Neural-network predictions for materials that may not exist.

single-layer PdSe2/NiTe2 interface by ML-r2SCAN+rVV10 with HSE06 band edges (remark: this method failed a lab check) -> Schottky barrier to the conduction band 0.9 eV
single-layer PdS2/NiAl(110) interface by ML-r2SCAN+rVV10 with HSE06 band edges (remark: this method failed a lab check) -> Schottky barrier to the conduction band 0.8 eV
monolayer α-In2Se3 (tetrahedral In down) on CoSi2(111) by ML-r2SCAN+rVV10 with HSE06 band edges (remark: this method failed a lab check) -> Schottky barrier to the conduction band 0.8 eV
single-layer SnSe/NiSi2(111) interface by ML-r2SCAN+rVV10 with HSE06 band edges (remark: this method failed a lab check) -> Schottky barrier to the conduction band 0.8 eV
single-layer MoSSe (Se side down)/Sc(0001) interface by ML-r2SCAN+rVV10 with HSE06 band edges (remark: this method failed a lab check) -> Schottky barrier to the conduction band 0.7 eV
single-layer MoSe2/Cr(100) interface by ML-r2SCAN+rVV10 with HSE06 band edges (remark: this method failed a lab check) -> Schottky barrier to the conduction band 0.8 eV
single-layer ZrS2/Cd(0001) interface by ML-r2SCAN+rVV10 with HSE06 band edges (remark: this method failed a lab check) -> Schottky barrier to the conduction band 0.3 eV
single-layer ZrSe2/VTe2 interface by ML-r2SCAN+rVV10 with HSE06 band edges (remark: this method failed a lab check) -> Schottky barrier to the conduction band 0.2 eV